Estimated by a model fitted to DFT

According to estimated HSE06, a complex of Te in place of one O atom and a Ti_Hf substitution in polar orthorhombic HfO2 has a binding energy (positive if they attract) (Fermi level at the host's own trapped hole's level) of 0.95 eV.

According to estimated HSE06, Ca substituting for Al paired with P at an Al site in theta-Al2O3 (remark: shallow levels aren't counted) has an energy of the -1/-3 transition below the conduction band bottom of 0.35 eV.

According to ML-predicted r2SCAN, the -2 state of Sr_C + V_C complex in SiC [F-43m] (3C) has a migration energy of 4.38 eV.